Formula  Space group  System  Method  Remark  Result
non-crystalline Hf–Zr–Al–O (28 at.% Hf, 3.4 at.% Zr, 2.4 at.% Al and 66.3 at.% O)  -  -  ML-r²SCAN  a learned potential made the glass  ε(0) 19.1
C13H16N2S  P-1  (001) face  ML-r²SCAN  -  VBM depth below vacuum 4.84 eV